According to ML-HSE06 on a learned potential's paths, Ba migration by the interstitial mechanism in BaLa2B10O19 [C2] (charge: 2, path: the easiest) has a diffusion barrier of 2.3 eV.